Surrogate-model predictions for real and hypothetical materials

* SrAu (Pnma, no. 62), (210)-oriented surface: ML-DFT (r2SCAN) work function Φ 2.7 eV